Task: estimate the ML-DFT-r2SCAN result for RbHf2Ti2N5 (space group R-3m).
Answer: bulk modulus 184 GPa

Task: estimate the ML-DFT-r2SCAN result for LaSr₂SbO₆ (space group No. 225).
Answer: bulk modulus 131 GPa